Values estimated by a neural network for materials that may not exist (not first-principles results):

compound & symmetry & case & method & remark & ionization potential [eV] \\
\hline
La₂Hf₆CIN₁₁ & Cmcm & (011)-oriented surface & ML-r2SCAN meta-GGA & - & 4.55 \\
Cu3(BO3)2 & P-62m & (11-21) surface & ML-r2SCAN meta-GGA & - & 5.82 \\
platinum dioxide & Cm & (010)-oriented surface & ML-r²SCAN+U & - & 6.75 \\
ZrGe₁₁N₁₆ & P2/m & (001)-oriented surface & ML-r2SCAN meta-GGA & - & 6.03 \\
strontium copper mercury oxide Sr₂CuHgO₄ & P4/mmm & (110)-oriented surface & ML-r2SCAN meta-GGA & - & 4.68 \\
potassium copper hafnium oxide K₂Cu₂Hf₂O₇ & P6₃/mcm & (101̄0)-oriented surface & ML-r²SCAN+U & - & 4.23 \\
actinium zinc tin hydride AcZnSnH & P3m1 & (101̄0)-oriented surface & ML-r2SCAN meta-GGA & - & 3.62 \\
titanium ruthenium oxide TiRu₂O₆ & Pnnm & (031)-oriented surface & ML-r²SCAN+U+rVV10 & - & 5.99 \\
strontium tin oxide Sr₂Sn₃O₈ & C2/m & (311)-oriented surface & ML-r2SCAN meta-GGA & - & 6.13 \\
RbSr2Cd6PbBr19 & R-3m & (0001) surface & ML-r²SCAN+rVV10 & - & 6.53 \\
CuMnAsO₄ & Cmcm & (012)-oriented surface & ML-r2SCAN meta-GGA & - & 5.43 \\
Cu₃Ge₂V₂O₁₂ & P1̄ & (001)-oriented surface & ML-r²SCAN+U & - & 7.70 \\
HgZn5Se3S3 & Pmm2 & (010) surface & ML-r²SCAN+rVV10 & - & 6.04 \\
lanthanum nickel oxide La₂NiO₄ & P4₂/ncm & (102)-oriented surface & ML-r²SCAN+U & - & 4.48 \\
scandium palladium oxide Sc₄PdO₈ & Cmmm & (100)-oriented surface & ML-r²SCAN+U+rVV10 & - & 5.98 \\
barium zinc oxide Ba₃₅ZnO₃₆ & P3m1 & (011̄1)-oriented surface & ML-r2SCAN meta-GGA & - & 2.88 \\
LiNiSiO₄ & Imma & (110)-oriented surface & ML-r2SCAN meta-GGA & - & 5.87 \\
Rb₂TlCrAgS₉ & I4₁/acd & (211)-oriented surface & ML-r²SCAN+rVV10 & - & 4.46 \\
Sr8Te2O7F15 & Cmmm & (021) surface & ML-r²SCAN+rVV10 & - & 6.29 \\
Ac-Ag-Bi compound Ac₃Ag₃Bi₄ & I4̄3d & (100)-oriented surface & ML-r2SCAN meta-GGA & - & 3.76 \\
potassium neodymium dysprosium telluride K₄NdDy₃Te₈ & R3̄m & (0001)-oriented surface & ML-r²SCAN+rVV10 & 4f levels left out & 2.03 \\
lutetium gold scandium selenide LuAu₂ScSe₄ & P2₁/c & (011)-oriented surface & ML-r2SCAN meta-GGA & - & 5.66 \\
PbBiTe₂I & P2₁/m & (001)-oriented surface & ML-r²SCAN+rVV10 & - & 5.74 \\
calcium scandium iodide CaSc₂I₆ & P4₂/m & (101)-oriented surface & ML-r²SCAN+rVV10 & - & 4.22 \\
C2H5N9O & P21/c & (102) surface & ML-r²SCAN+rVV10 & - & 6.59 \\
GeSi₃ & P3̄m1 & (101̄2)-oriented surface & ML-r²SCAN+rVV10 & - & 5.04 \\
tin arsenide Sn₃As₄ & P4̄3m & (110)-oriented surface & ML-r2SCAN meta-GGA & - & 5.10 \\
NdBi₂O₄Br & P4/mmm & (111)-oriented surface & ML-r2SCAN meta-GGA & 4f levels left out & 5.74 \\
Ba3Ti3Fe2BiO13 & P-3m1 & (0001) surface & ML-r²SCAN+U & - & 3.45 \\
MgZn₂Te₂Se & Imm2 & (010)-oriented surface & ML-r²SCAN+rVV10 & - & 5.81 \\
potassium lutetium oxide KLuO₂ & R3̄m & (011̄2)-oriented surface & ML-r2SCAN meta-GGA & - & 3.75 \\
Nb2O5 & C2/c & (11-1) surface & ML-r2SCAN meta-GGA & - & 7.71 \\